Neural-network predictions (not calculations)

With ML-r²SCAN, we obtain for the (011) surface of Ir2WO7 (space group P21) an adsorption energy of F by r2SCAN of -0.28 eV. With ML-r²SCAN with hybrid band edges, we obtain for the amorphous Al0.8B0.2O0.6N0.6/Ge7Sn interface (remark: a learned potential made the glass; this method failed a lab check) an electron barrier of 2.90 eV. Calculations on amorphous Mg52Ca28La10Y10 oxide with ML-r²SCAN+rVV10 (remark: a learned potential made the glass) yield a Young's modulus of 95 GPa. With ML-r²SCAN+rVV10, we obtain for the hexagonal TaGe2(0001)/monoclinic SrSiO3(10-1) interface (remark: this method failed a lab check) a work of separation of 0.83 J/m². With ML-r²SCAN and r²SCAN+rVV10, we obtain for HgK4Br6 (space group R-3c, rhombohedral) a static permittivity of 6.8. Calculations on Ga3NbHo (space group Pm-3m, cubic) with ML-r²SCAN yield a plasma frequency of 3.98 eV. With ML-r²SCAN+rVV10, we obtain for Ce(001) on NiGe(011) (MnP structure) (remark: this method failed a lab check) a work of separation of 2.93 J/m². Calculations on Mo6NiBe3Ba2O16 (space group Cm, monoclinic) with ML-r²SCAN+U yield a hole mass of 6.7 m_e. With ML-r²SCAN with HSE06 band edges, we obtain for Be on Sb's site in Ca2BiSbO6 (space group R-3) (in the growth that favours it most) (remark: further charges may be stable) a formation energy with Fermi level in mid gap of 1.10 eV. With ML-HSE, we obtain for a zirconium monovacancy in ZrLi2K2Se4 (space group C2/m, monoclinic) (remark: further charges may be stable) a transition level above valence band (0/-1) of 0.75 eV. Calculations on MnNiBaSi2 (space group P-3m1, trigonal) with ML-r²SCAN yield a predicted band gap of 0.00 eV. Calculations on a (01-13) slab of Zn3GdO4 (space group P-3m1, trigonal) with ML-r²SCAN yield an adsorption energy of CH3 by r2SCAN of 0.48 eV. Calculations on the trigonal MgCl2(0001)/orthorhombic Zn2SnO4(001) [spinel (100)] heterointerface with ML-r²SCAN+rVV10 with HSE06 band edges yield a valence offset (film less substrate) of -2.64 eV. With ML-r²SCAN with hybrid band edges, we obtain for the amorphous Y0.8Al0.2O1.5/4H-SiC interface (remark: a learned potential made the glass; this method failed a lab check) an electron barrier of 0.31 eV. With ML-r²SCAN+U, we obtain for MgBi2O6 (space group P312, trigonal) a shear modulus of 61 GPa. With ML-r²SCAN+rVV10, we obtain for the NbTe4Br bilayer (remark: this method failed a lab check) a work of separation of 0.293 J/m². With an ML model of a dielectric-dependent hybrid + spin-orbit coupling, we obtain for the β-(Al0.75In0.25)2O3/β-(Al0.375Ga0.625)2O3 heterojunction grown on β-Al0.75Ga1.25O3(001) (remark: this method failed a lab check) a hole barrier from the first layer into the second of -0.11 eV. With ML-r²SCAN, we obtain for CsCo24Ge26 (space group C2) a predicted band gap of 0.00 eV. Calculations on a-BaYOx (Ba:Y = 60:40) with ML-r²SCAN (remark: a learned potential made the glass) yield a static dielectric constant of 17.2. With ML-r²SCAN+rVV10, we obtain for a-TaTiZrOx (Ta:Ti:Zr = 42:36:22) (remark: a learned potential made the glass) a density of 6.10 g/cm³. Calculations on a-SiLaTiOx (Si:La:Ti = 69:24:7) with an ML model of a learned potential yield a density of 3.30 g/cm³. With ML-r²SCAN, we obtain for a-AlSiSrTaOx (Al:Si:Sr:Ta = 37:34:17:12) (remark: a learned potential made the glass) a predicted gap with tail states of 4.21 eV. Calculations on Ba3TeO5 (space group P4bm, tetragonal) with ML-r²SCAN yield a predicted band gap of 2.58 eV. Calculations on Cu2AlTi12MgN8 (space group P6_3/mmc, hexagonal) with ML-r²SCAN yield a resistivity at 300 K of 82 μΩ cm.